Surrogate-model predictions

{"formula": "4H-SiC", "sg": "P6_3mc, hexagonal", "case": "pair made of antisite silicon on the carbon sublattice and platinum substituting for carbon", "xc": "surrogate HSE06", "binding energy Eb (positive = bound) for Fermi level at the valence band maximum [eV]": 0.21}
{"formula": "BN", "sg": "F-43m, cubic", "case": "pair made of silicon substituting for boron and sodium substituting for boron", "xc": "ML-estimated HSE06", "binding energy Eb (positive = bound) for Fermi level at the conduction band minimum [eV]": 1.28}
{"formula": "wurtzite GaN", "case": "pair made of tin substituting for gallium and hafnium substituting for gallium", "xc": "ML-HSE06", "binding energy Eb (positive = bound) for (Hf_{Ga}–Sn_{Ga})¹⁺ formed from Hf_{Ga}¹⁺ + Sn_{Ga}¹⁺ + e⁻ [eV]": -0.33}
{"formula": "m-ZrO2", "case": "pair made of tungsten substituting for zirconium and nitrogen substituting for oxygen", "xc": "surrogate HSE06", "binding energy Eb (positive = bound) for (N_{O}–W_{Zr})⁰ formed from N_{O}¹⁻ + W_{Zr}¹⁺ [eV]": 0.75}